Compound  Functional  Remark  Electron barrier from the first layer into the second [eV]
InP0.6875As0.3125–Al0.75In0.25As heterointerface, strained to InAs0.3125P0.6875 (001)  ML-HSE06+SOC  this method failed a lab check  0.7
GaSb0.75As0.25–InAs heterointerface, strained to AlAs0.55Sb0.45 (110)  ML-HSE06+SOC  this method failed a lab check  -0.7
InP0.375As0.625–In0.1875Al0.0625Ga0.75As0.375P0.625 heterointerface, strained to GaAs (001)  ML-HSE06+SOC  this method failed a lab check  0.6
ZnS0.125Se0.375Te0.5–In0.5625Al0.1875Ga0.25As heterointerface, strained to In0.875Al0.125P (110)  ML-HSE06+SOC  this method failed a lab check  -0.6
Ga0.5Al0.5As–Ge0.96875Si0.03125 heterointerface, strained to GaAs0.5P0.5 (110)  ML-HSE06+SOC  this method failed a lab check  -0.2
InAs–Ga0.1875In0.8125As heterointerface, strained to AlAs0.5625Sb0.4375 (001)  ML-HSE06+SOC  this method failed a lab check  0.0
Cd0.3125Zn0.6875Se–ZnS0.0625Se0.4375Te0.5 heterointerface, strained to InAs (001)  ML-HSE06+SOC  this method failed a lab check  0.5
Ga0.5625In0.4375As–ZnSe heterointerface, strained to Ge (110)  ML-HSE06+SOC  this method failed a lab check  0.4